Task: estimate the ML-r2SCAN result for triclinic Sc6CoCu3Bi3S16 (P-1, No. 2).
Answer: highest polar longitudinal frequency 380 cm-1

Q: What does ML-r2SCAN give for rhombohedral Ca3Cu2O10 (R3m, No. 160)?
A: The highest polar longitudinal frequency is 1041 cm-1.

Task: estimate the ML-r2SCAN+rVV10 and HSE06 result for trigonal CaMn2P2 (P-3m1, No. 164).
Answer: highest polar longitudinal frequency 357 cm-1

Task: estimate the ML-r2SCAN and PBEsol result for tetragonal GdY2O4Cl (P4/mmm, No. 123).
Answer: highest polar longitudinal frequency 629 cm-1

Task: estimate the ML-r2SCAN+rVV10 and r2SCAN result for triclinic AgCd2GaS4 (P1, No. 1).
Answer: highest polar longitudinal frequency 370 cm-1

Task: estimate the ML-r2SCAN result for Bi4Si3O12 (P21).
Answer: highest polar longitudinal frequency 1080 cm-1

Task: estimate the ML-r2SCAN and r2SCAN+rVV10 result for monoclinic MgAl2Te2Se2 (C2, No. 5).
Answer: highest polar longitudinal frequency 385 cm-1

Q: What does ML-r2SCAN+U and HSE06 give for AgCuZnF6 (P-31c)?
A: The highest polar longitudinal frequency is 492 cm-1.

Task: estimate the ML-r2SCAN and r2SCAN+rVV10 result for AlGeBr5 (Cc).
Answer: highest polar longitudinal frequency 438 cm-1

Task: estimate the ML-r2SCAN and r2SCAN+rVV10 result for K2Cd2AsI3 (P-4m2).
Answer: highest polar longitudinal frequency 208 cm-1

Task: estimate the ML-r2SCAN result for orthorhombic NdLuSc2O6 (Ibca, No. 73).
Answer: highest polar longitudinal frequency 684 cm-1

Task: estimate the ML-r2SCAN+rVV10 and r2SCAN result for MgSn2Sb2 (P1).
Answer: highest polar longitudinal frequency 260 cm-1

Task: estimate the ML-r2SCAN+rVV10 and r2SCAN result for monoclinic thionyl fluoride (P21, No. 4).
Answer: highest polar longitudinal frequency 1212 cm-1

Task: estimate the ML-r2SCAN and r2SCAN+rVV10 result for HfMo2O8 (P-3m1).
Answer: highest polar longitudinal frequency 1028 cm-1

Task: estimate the ML-r2SCAN result for tetragonal KNaSmTaO5 (P4/nmm, No. 129).
Answer: highest polar longitudinal frequency 841 cm-1

Task: estimate the ML-r2SCAN result for monoclinic Au2CdSiTeS3 (Cm, No. 8).
Answer: highest polar longitudinal frequency 519 cm-1

Task: estimate the ML-r2SCAN and r2SCAN+rVV10 result for tetragonal Al2TeS2 (I41md, No. 109).
Answer: highest polar longitudinal frequency 495 cm-1

Q: What does ML-r2SCAN give for tetragonal YBi2O4I (P4/mmm, No. 123)?
A: The highest polar longitudinal frequency is 535 cm-1.

Task: estimate the ML-r2SCAN result for tetragonal PbPdF4 (I4/mcm, No. 140).
Answer: highest polar longitudinal frequency 531 cm-1

Q: What does ML-r2SCAN+U and HSE06 give for Mn2WO4 (Pbam)?
A: The highest polar longitudinal frequency is 711 cm-1.

Q: What does ML-r2SCAN and r2SCAN+rVV10 give for Ca4Au2AsP (P1)?
A: The highest polar longitudinal frequency is 285 cm-1.

Q: What does ML-r2SCAN give for triclinic GdSc14TiO24 (P1, No. 1)?
A: The highest polar longitudinal frequency is 735 cm-1.

Q: What does ML-r2SCAN and r2SCAN+rVV10 give for triclinic SrNbTe2Mo3O15 (P-1, No. 2)?
A: The highest polar longitudinal frequency is 930 cm-1.

Q: What does ML-r2SCAN and r2SCAN+rVV10 give for triclinic Cs2Hg3C2S8 (P-1, No. 2)?
A: The highest polar longitudinal frequency is 1036 cm-1.